Approximate values from a learned model (not simulated directly).

Calculations on trigonal Mg3Se2S (space group P-3m1) with ML-r2SCAN+rVV10 yield a me* of 0.35 m_0.
With ML-r²SCAN, we obtain for triclinic Rb2H7Sb3O9 (space group P-1) (remark: without LO-TO splitting) a highest optical phonon frequency at Γ of 3763 cm^-1.
Calculations on amorphous Hf57N31Al12 oxide with ML-r2SCAN+rVV10 (remark: a learned potential made the glass) yield a density of 7.24 g/cc.
With ML-r2SCAN+rVV10, we obtain for amorphous Nb63Ti37 oxynitride with 40% N (remark: a learned potential made the glass) a tensile modulus of 134 GPa.
Calculations on rhombohedral Al5FeAg13Rh (space group R-3m) with ML-r²SCAN yield a shear modulus μ of 32.8 GPa.
Calculations on the (001) surface of BaNi2Sn2 (space group P4/nmm) with an ML model of the study of adsorption in HSE06 (starting from r2SCAN's structures) yield an E_ads(H) from HSE06 of -0.20 eV.
Calculations on the β-In2O3/β-AlGaO3 heterojunction, coherently strained to (010)-oriented β-Al0.5Ga1.5O3 with an ML model of a dielectric-dependent hybrid + SOC (remark: this method failed a lab check) yield a CBO (β-AlGaO3 − β-In2O3) of 2.60 eV.
Calculations on amorphous Al/Ta-doped SiO2 (7 cation % Al and 4 cation % Ta) with an ML model of a learned potential yield a density of 2.39 g/cc.
Calculations on double-layer LaCl3 with ML-r2SCAN+rVV10 (remark: this method failed a lab check) yield a separation work of 0.312 J/m².
Calculations on a dilute Sc solute in La (space group R-3m) with ML-r2SCAN+rVV10 yield a solution energy relative to the elemental solute of 0.38 eV.
With ML-RPBE, we obtain for a (010)-oriented surface of monoclinic PbBi15Zn8Se32 (space group Cm) a RPBE adsorption energy of COOH of -0.14 eV.
Calculations on lithium substituting for mercury (Li_Hg) in cubic ordered Hg0.75Zn0.25S (space group P-43m) (at the chemical potential limit most favorable to the defect) with ML-r2SCAN+rVV10 with HSE06 band edges (remark: further charges may be stable) yield a defect formation energy with EF halfway between the VBM and CBM of 0.32 eV.
With ML-r²SCAN, we obtain for BaPd3In2 (space group P6/mmm) a ρ(300 K) of 14.8 uOhm cm.
With ML-r2SCAN+rVV10, we obtain for the (100) surface of Cs2PtC2H (space group Imm2) a surface energy γ of 0.23 J/m².
Calculations on a (001)-oriented surface of tetragonal NaLiTe (space group P4/nmm) with ML-r2SCAN+rVV10 yield a surface energy γ of 0.30 J/m².
With ML-r²SCAN, we obtain for monoclinic Pt4Ag7 (space group Cm) a ħω_p of 5.17 eV.
Calculations on triclinic Li6Ca6V5SbO24 (space group P1) with ML-r²SCAN yield a predicted band gap of 3.86 eV.
With ML-r²SCAN, we obtain for a (132)-oriented surface of orthorhombic Ir3Zn2Ni (space group Cmmm) a surface energy γ of 2.01 J/m².
Calculations on a Ba3Mo gate electrode on a-Al2O3 with ML-r²SCAN (remark: a learned potential made the glass; this method failed a lab check) yield a WF_eff of 3.27 eV.
Calculations on monoclinic Cu2CdSiSe4 (space group C2/c) with ML-r2SCAN+rVV10 yield a predicted band gap of 0.72 eV.
With ML-r²SCAN, we obtain for a (001)-oriented surface of orthorhombic CrSi10PC8 (space group Cmcm) a vacuum work function of 4.79 eV.
Calculations on Ba2Sr8Pd (space group P-1) with ML-r²SCAN yield a ΔHf of -0.09 eV/atom.
With an ML model of a dielectric-dependent hybrid + SOC, we obtain for SrHfO3/KTa0.5Sb0.5O3 on KTaO3(001) (remark: this method failed a lab check) a CBO (KTa0.5Sb0.5O3 − SrHfO3) of -1.52 eV.
Calculations on triclinic FeAgSn8Te2Se8 (space group P-1) with ML-r²SCAN yield an effective mass of holes of 0.60 m_0.